Machine-learning estimates for real and hypothetical materials

With ML-r²SCAN+rVV10, we obtain for amorphous Ni56Al44 oxide (remark: a learned potential made the glass) a ΔE_form of -2.4 eV atom⁻¹.

With ML-r²SCAN, we obtain for Al at infinite dilution in Rh (Fm-3m) a heat of solution ΔH_sol from the pure element of -2.0 eV.

Calculations on MgHg2Te3 (Imm2) with ML-r²SCAN yield an ε_elec from r2SCAN of 9.

With ML-r²SCAN, we obtain for Ni with In in solid solution (750 K) a Gibbs free energy of grain boundary segregation of -0.7 eV.

Calculations on NaInSnO₄ (Pmc2₁) with ML-r²SCAN (remark: without LO-TO splitting) yield a maximum zone-center phonon frequency (no LO-TO splitting) of 680 cm⁻¹.

Calculations on germanium-site antimony in ordered Sn₀.₅Ge₀.₅O₂ (I4₁md) with ML-DD-RSH-CAM (remark: further charges may be stable) yield a donor level (+1/0) above E_v of 4.3 eV.

Calculations on K0.5Na0.5Ta0.25Nb0.75O3/K0.5Ag0.5TaO3 on SrTiO3(001) with an ML model of a dielectric-dependent hybrid + spin-orbit coupling (remark: this method failed a lab check) yield a conduction band lineup (K₀.₅Ag₀.₅TaO₃ measured from K₀.₅Na₀.₅Ta₀.₂₅Nb₀.₇₅O₃) of 0.6 eV.

With ML-r²SCAN, we obtain for BaAuRuO₆ (P312) an electron effective mass of 4 m0.

Calculations on LaY₃Hf₂P₂N₁₀ (100) (Amm2) with ML-r²SCAN yield a VBM depth below vacuum of 3.6 eV.

Calculations on Ag₂SiO₂Se (Cmc2₁) with ML-r²SCAN+rVV10 yield a formation energy from the elements of -1.3 eV atom⁻¹.

With ML-r²SCAN, we obtain for ordered In₀.₄Al₀.₆N (C2) an incompressibility of 179 GPa.

With ML-r²SCAN+rVV10 with HSE06 band edges, we obtain for a film of tetragonal ZnF₂ (100) on tetragonal Ba₂SnO₄ (001), coincidence cell 2 a valence band lineup (ZnF₂ measured from Ba₂SnO₄) of -4.1 eV.